Estimated by a model fitted to DFT

- monoclinic zirconia in P2_1/c, Zn–F complex (Zn_Zr–F_O): ML-HSE06 binding energy E_b (F_O^{1+} + Zn_Zr^{0} ⇌ (F_O–Zn_Zr)^{1+}, > 0 is attractive) 0.45 eV
- aluminum nitride, Al–B complex (Al_i–B_Al): ML-HSE06 (remark: shallow levels aren't counted) (1−/1+) thermodynamic transition level above the valence band edge 5.17 eV
- 4H-SiC in P63mc, Sn on C's site next to a vacancy of C: surrogate HSE06 binding energy E_b (neutral defects, > 0 is attractive) 2.41 eV
- IGZO in P2/m, Y–La complex (Y_Ga–La_Ga), compositionally ordered alloy: surrogate HSE06 (remark: shallow levels aren't counted) (1+/2+) thermodynamic transition level above the valence band edge 0.02 eV
- sapphire (alumina), Se–P complex (Se_O–P_O): ML-estimated HSE06 (remark: shallow levels aren't counted) (1+/2+) thermodynamic transition level below the conduction band edge 5.92 eV
- C in Fd-3m, B on C's site next to Mo on C's site: estimated HSE06 (remark: shallow levels aren't counted) (1−/0) thermodynamic transition level above the valence band edge 4.59 eV
- baddeleyite-type hafnium oxide, N–Sn complex (N_i–Sn_Hf): estimated HSE06 binding energy E_b (Sn_Hf^{0} + N_i^{3-} ⇌ (Sn_Hf–N_i)^{3-}, > 0 is attractive) 0.41 eV
- cubic yttrium oxide, N–Sn complex (N_i–Sn_Y): surrogate HSE06 binding energy E_b (Fermi level in the middle of the gap, > 0 is attractive) 0.95 eV
- magnesium oxide, vacancy–As complex (V_Mg–As_O): ML-estimated HSE06 binding energy E_b (Fermi level at the valence band maximum, > 0 is attractive) 5.71 eV
- silicon, Cd–Cd complex (Cd_Si–Cd_Si): ML-HSE06 binding energy E_b (Cd_Si^{0} + Cd_Si^{0} ⇌ (Cd_Si–Cd_Si)^{0}, > 0 is attractive) 1.71 eV
- ordered Hf0.5Zr0.5O2 in Pc, O–vacancy complex (O_i–V_Hf), compositionally ordered alloy: ML-predicted HSE06 binding energy E_b (neutral defects, > 0 is attractive) 2.2 eV
- beta-Si3N4 in P63/m, C on N's site next to I on N's site: surrogate HSE06 binding energy E_b (C_N^{1-} + I_N^{2+} ⇌ (C_N–I_N)^{1+}, > 0 is attractive) 1.53 eV
- α-beryllium oxide, Ta–As complex (Ta_Be–As_O): ML-HSE06 binding energy E_b (As_O^{1+} + Ta_Be^{3+} ⇌ (As_O–Ta_Be)^{4+}, > 0 is attractive) -0.92 eV
- alpha-quartz SiO2 in P3221, C on Si's site next to Sb on Si's site: estimated HSE06 (remark: shallow levels aren't counted) (2−/1−) thermodynamic transition level above the valence band edge 7.51 eV
- gallium nitride, V_Ga-mediated P_Ga diffusion, q=-3: ML-r2SCAN migration barrier 2.85 eV
- NiSi in Pnma, F migration by the interstitial mechanism, orthorhombic: ML-r2SCAN migration barrier 0.56 eV
- zinc-blende SiGe in F-43m, Zn on Si's site next to a vacancy of Si, an ordered alloy: ML-HSE06 (remark: shallow levels aren't counted) (2−/1−) thermodynamic transition level above the valence band edge 0.66 eV
- indium phosphide, S–Ga complex (S_P–Ga_P): surrogate HSE06 (remark: shallow levels aren't counted) (1−/0) thermodynamic transition level above the valence band edge 0.88 eV
- rutile germanium dioxide in P4_2/mnm, Co–Ge complex (Co_i–Ge_O): surrogate HSE06 binding energy E_b (neutral defects, > 0 is attractive) 2.9 eV
- h-boron nitride in P6_3/mmc, C–Ga complex (C_i–Ga_B): ML-HSE06 (remark: shallow levels aren't counted) (0/1+) thermodynamic transition level above the valence band edge 1.82 eV
- antiferrodistortive strontium titanate, Se–C complex (Se_O–C_O): surrogate HSE06 (remark: shallow levels aren't counted) (0/2+) thermodynamic transition level above the valence band edge 2.59 eV
- TiO2 in P42/mnm, Se migration by the interstitial mechanism, rutile, charge +6: ML-estimated HSE06 migration barrier 1.16 eV
- β-gallium oxide, P–Fe complex (P_O–Fe_Ga): estimated HSE06 (remark: shallow levels aren't counted) (5+/6+) thermodynamic transition level above the valence band edge 0.71 eV